orthorhombic Zr5Co2Pb [Cmcm] | ML-r2SCAN | formation enthalpy: -0.2 eV/atom
hexagonal BaLa4Si3O13 [P-6] | ML-r2SCAN | formation enthalpy: -3.5 eV/atom
cubic CaYAuMg [F-43m] | ML-r2SCAN | formation enthalpy: -0.5 eV/atom
monoclinic TlAsP2O8 [Pm] | ML-r2SCAN | formation enthalpy: -1.9 eV/atom
tetragonal Cu2TlAs [I-42d] | ML-r²SCAN+rVV10 | formation enthalpy: 0.1 eV/atom
cubic VTiCoSi [F-43m] | ML-r2SCAN | formation enthalpy: -0.5 eV/atom
trigonal CuHf2O6 [P312] | ML-r²SCAN+U | formation enthalpy: -2.6 eV/atom
orthorhombic Rb2Mn3S4 [Fmmm] | ML-r2SCAN | formation enthalpy: -1.2 eV/atom